Estimates for ideal, clean interfaces

formula	functional	remark	result
Cr(110)/rock salt-type BaO(001) stack	surrogate r²SCAN+rVV10	this method failed a lab check: a work of adhesion's change between two substrates	work of interfacial separation per unit area 1.03 J m⁻²
PrHg(110) [Pm-3m] on a Mg2SiO4(101) [Pnma] substrate	surrogate r²SCAN+rVV10	this method failed a lab check: work of separation	interface separation energy 1.53 J m⁻²
R-3m B13C2(0001) on P-3m1 Er2O2Se(0001)	surrogate r²SCAN+rVV10	this method failed a lab check: work of separation	interface separation energy 2.21 J m⁻²
TmIn3(100) [Pm-3m] on a LiI(100) [Fm-3m] substrate	surrogate r²SCAN+rVV10	this method failed a lab check: work of separation	interface separation energy 0.49 J m⁻²
CdS(0001)A [P6_3mc] on a SrZn2P2(0001) [P-3m1] substrate	surrogate r²SCAN+rVV10	-	interface separation energy 0.73 J m⁻²
LaRu2(100) [Fd-3m] on a LaSn3(100) [Pm-3m] substrate	surrogate r²SCAN+rVV10	-	interface separation energy 2.54 J m⁻²
GaN(0001)A [P6_3mc] on a 4H SiC(0001)A substrate	surrogate r²SCAN+rVV10	-	interface separation energy 4.15 J m⁻²
HfB2(10-11) [P6/mmm] on a Ti2GaC(0001) [P6_3/mmc] substrate	surrogate r²SCAN+rVV10	-	interface separation energy 4.26 J m⁻²
TbHg(100) [Pm-3m] on a BaNb4O6(001) [P4/mmm] substrate	surrogate r²SCAN+rVV10	-	interface separation energy 2.3 J m⁻²
RuAl(110) on SiO2(101) (α-cristobalite structure)	surrogate r²SCAN+rVV10	this method failed a lab check: a work of adhesion's change between two substrates	work of interfacial separation per unit area 0.38 J m⁻²
TiB2(10-12) [P6/mmm] on a ZrSiO4(110) [I4_1/amd] substrate	surrogate r²SCAN+rVV10	this method failed a lab check: work of separation	interface separation energy 1.35 J m⁻²
P42/nmc HfO2(101) on R-3m NaRhO2(0001)	surrogate r²SCAN+rVV10	-	interface separation energy 0.76 J m⁻²